Estimates, from a fitted model

Columns: ML-estimated average volume per atom [Å³]; ML-estimated Debye temperature [K]; ML-estimated enthalpy of formation [eV/atom]; ML-estimated T_m [K]; ML-estimated bulk modulus [gigapascals]
Hf6H4AgO5: 11.17 350 -1.93 1809 167
Al6H5PrO8: 10.34 620 -2.44 1563 102
ZnH16Ag6N2Br4O: 13.65 190 -0.34 513 22.6
Ca₂CdTeS₆: 23.6 260 -1.07 1060 44.4
La₂Pr₄Mn₃O₁₅: 13.11 420 -3.15 2112 147
CeGaIn5 (P4/mmm): 25.2 200 -0.35 989 60
Ca0.93Sn0.07Se (Pnma): 26.1 310 -2.15 2016 52
CeSiGe₃: 20.3 300 -0.48 1281 85
KLa₃Bi₂O₈: 17.23 280 -2.62 1591 61
SrEu₆Ge₃Bi₆H₂O₂₆: 14.14 320 -2.31 1391 95
Si2Ge2H3Cl5: 22.6 180 -0.74 326 10.6
NaAsIr: 19.06 230 -0.43 1300 66
Sc₁.₃Fe₀.₇O₃: 11.68 600 -3.12 2121 181
Tm₂Ru₄SeO₁₄: 11.58 420 -1.83 1463 166
Mg(CsSeO₃)₂: 17.94 260 -1.78 1016 35.1
Ba0.78Ca0.22S: 30.3 260 -2.39 2174 49.0